{"compound": "ordered Ba₀.₅Ca₀.₅O", "space_group": "Pnma", "system": "La_Ca", "method": "ML-DD-RSH-CAM", "remark": "further charges may be stable", "ε(+/0) − E_v [eV]": 5.54}
{"compound": "NbFeSb (110) [F4̄3m] grown on AlInP₂ (100) [P4̄m2] [zincblende (110)], coincidence cell 3", "method": "ML-r2SCAN+rVV10", "remark": "this method failed a lab check", "interface separation energy [J/m2]": 2.56}
{"compound": "AlMn₄Zr", "space_group": "P3̄m1", "method": "ML-r2SCAN meta-GGA", "enthalpy of formation [eV/atom]": -0.16}
{"compound": "amorphous Si₀.₅₄Mg₀.₄₆O₀.₃₉N₀.₇₆", "method": "ML-r2SCAN+rVV10", "remark": "a learned potential made the glass", "per-atom formation energy [eV/atom]": -1.75}
{"compound": "amorphous Si₀.₇₉Sr₀.₁₄Ba₀.₀₇O₁.₀₃N₀.₅₁", "method": "ML-r2SCAN meta-GGA", "remark": "a learned potential made the glass", "static dielectric constant": 7.8}
{"compound": "Nb2MoO8", "space_group": "P1", "system": "W on Nb's site, in the growth that favours it most", "method": "ML-r2SCAN with HSE06 band edges", "remark": "further charges may be stable", "formation energy (E_F = E_g/2) [eV]": -1.03}
{"compound": "monolayer BiOCl/Ni (111) interface", "method": "ML-r2SCAN+rVV10", "W_ad (unrelaxed) [J/m2]": 0.51}
{"compound": "Co₇VCa₇F₃₈", "space_group": "P3m1", "method": "ML-r2SCAN meta-GGA", "bulk modulus K [GPa]": 66}
{"compound": "MoZnCa₂O₆", "space_group": "I4/m", "system": "Zn_Mo", "method": "ML-r2SCAN with HSE06 band edges", "remark": "further charges may be stable", "ε(0/-) − E_v [eV]": 1.04}
{"compound": "crystalline W₃TaC₄ on a-Al₂O₃, with 2 O/nm² at the interface", "method": "ML-r2SCAN meta-GGA", "remark": "a learned potential made the glass; this method failed a lab check", "Φ_m,eff [eV]": 4.99}
{"compound": "amorphous B₀.₆₄Ca₀.₃₆O₀.₉N₀.₂₈", "method": "ML-r2SCAN meta-GGA", "remark": "a learned potential made the glass", "static dielectric constant": 8.4}
{"compound": "amorphous Al₂O₃-SiO₂ (molar ratio 88.7:11.3)", "method": "ML-r2SCAN+rVV10", "remark": "a learned potential made the glass", "E [GPa]": 158}
{"compound": "PtFr₂O₂", "space_group": "I4/mmm", "method": "ML-r2SCAN+U", "predicted band-gap energy [eV]": 1.63}
{"compound": "glassy Si-Ti-Mg-O-N (cation ratio Si:Ti:Mg = 84:9:7, N/(N+O) = 0.08)", "method": "an ML model of a learned potential", "density [g cm⁻³]": 2.36}
{"compound": "Al₂ScN₃", "space_group": "Pnma", "method": "ML-r2SCAN meta-GGA", "shear modulus μ [GPa]": 105}
{"compound": "Sr8Al", "space_group": "I4/mmm", "system": "Sr and Al on each other's sites, charge: 0", "method": "ML-r2SCAN meta-GGA", "site-exchange energy for two neighboring atoms [eV]": 0.91}
{"compound": "NiCuP2", "space_group": "P4/mmm", "system": "(102) surface", "method": "an ML model of the study of adsorption in HSE06 (starting from r2SCAN's structures)", "oxygen adsorption energy calculated with the HSE06 hybrid functional [eV]": 0.34}
{"compound": "Au₄MoInZn₁₁", "space_group": "R3̄m", "method": "ML-r2SCAN meta-GGA", "bulk modulus K [GPa]": 105}
{"compound": "Cu₄SiO₆", "space_group": "C222", "method": "ML-HSE06 hybrid DFT", "predicted band-gap energy [eV]": 3.24}
{"compound": "amorphous HfO₂-Nb₂O₅-ZrO₂ (molar ratio 67.4:12.4:20.2)", "method": "ML-r2SCAN+rVV10", "remark": "a learned potential made the glass", "per-atom formation energy [eV/atom]": -3.51}
{"compound": "Ba₃Cu₂Si₈Ni₂", "space_group": "P1̄", "system": "(001)-oriented surface", "method": "ML-r2SCAN meta-GGA", "work function φ [eV]": 2.38}
{"compound": "GaSb (001)/TaGe₂ interface", "method": "ML-r2SCAN meta-GGA", "interfacial energy [J/m2]": 1.21}
{"compound": "CaCO3", "space_group": "P21", "method": "ML-HSE06 hybrid DFT", "optical permittivity ε_opt": 2.54}
{"compound": "Mn₁₅Si₁₇O₄₈", "space_group": "P1", "method": "ML-r2SCAN+U", "m_e* [m0]": 2.31}
{"compound": "amorphous Ge₄₇S₃₆Se₁₇", "method": "ML-r2SCAN+D3", "remark": "a learned potential made the glass", "ΔE_form [eV/atom]": -0.17}
{"compound": "ordered Rb₀.₄Li₀.₆Br", "space_group": "C2/m", "method": "ML-r2SCAN+rVV10", "m_h* [m0]": 2.18}
{"compound": "KNH₄O", "space_group": "P2₁/c", "method": "ML-r2SCAN+rVV10", "m_h* [m0]": 10.2}
{"compound": "Ru", "space_group": "P6₃/mmc", "system": "dilute Ge impurity", "method": "ML-r2SCAN meta-GGA", "solution energy relative to the elemental solute [eV]": 0.22}
{"compound": "Cr2GeS4", "space_group": "Fd-3m", "method": "ML-r2SCAN meta-GGA", "shear modulus μ [GPa]": 19.4}
{"compound": "Cr₁₂Al₃Se₈S₁₆", "space_group": "F4̄3m", "method": "ML-r2SCAN meta-GGA", "enthalpy of formation [eV/atom]": -1.01}
{"compound": "bilayer LaGeBr", "method": "ML-r2SCAN+rVV10", "remark": "this method failed a lab check", "separation work [J/m2]": 0.249}
{"compound": "ordered Mg₀.₅Zn₀.₅Se", "space_group": "Pmc2₁", "system": "Cu_Mg", "method": "ML-HSE06 hybrid DFT", "remark": "further charges may be stable", "ε(0/-) − E_v [eV]": 1.09}